Estimates, from a fitted model

# ML-estimated longitudinal sound velocity [km/s]; ML-estimated characteristic Debye temperature [kelvin]; ML-estimated shear modulus [GPa]
Zn2SnSiP4 = 5.9, 406, 47.4
Ba0.92Ni4Sb9.3Sn2.7 = 4.2, 254, 42.0
PdSbSr = 3.8, 221, 25.9
FePTa = 6.1, 464, 142
orthorhombic Br3KRb2 (Pnma, no. 62) = 2.7, 143, 6.7
Bi5CsSe5Te3 = 2.8, 155, 17.1
BaNi4Sb10Sn2 = 4.2, 251, 41.7
Mo3Re3VZr3 = 5.2, 301, 68
Mg0.77Co0.23FeBO4 = 8, 644, 76
Mg2Si0.44Sn0.55Bi0.0094As0.0006 = 5.8, 418, 38.9
Nb0.0896Zr1.0304Ir0.98Sb0.9 = 4.8, 291, 71
Ga17Pt6 = 4.1, 286, 47.2
Cs0.5Sr0.5 = 1.8, 68.3, 1.86
Dy2Mn3Cu9P6.3N0.7 = 5.2, 335, 56
Ba2CaSb2 = 3.3, 175, 16.0
Hf5Si3 = 5.0, 354, 97
Ti2SiS0.96Se0.04 = 7.5, 592, 88
Fm-3m Mn2Si0.44Ge0.33Sn0.22Bi0.01 = 5.2, 393, 64
AlSe2Ti3 = 5.9, 396, 59
orthorhombic GeO3Zn (Pbca, no. 61) = 5.5, 432, 48.2
Er6NiTe2 = 3.3, 188, 26.9
Ga2V = 5.4, 409, 75
Cr2O12Si3Sr3 = 7.3, 607, 83
C2CaN2O2 = 6.2, 454, 30.7